ML-r2SCAN+rVV10 gives Ra3 S7 Th1 (space group Imm2) a shear modulus of 21 GPa.

ML-r2SCAN+rVV10 gives PdPtSe3 (space group Pnma) a shear modulus of 23 GPa.

ML-r2SCAN gives Bi8 S10 Se3 Zn1 (space group P1̄) a shear modulus of 18 GPa.

ML-r2SCAN predicts that Cs1 O6 W2 (space group Cmmm) has a shear modulus of 58 GPa.